Estimated by a model fitted to DFT

crystal	case	method	remark	transition level for +4/+3 relative to the VBM [eV]
monoclinic HfO2	Lu on Hf's site next to interstitial Mn	surrogate HSE06	shallow levels aren't counted	0.89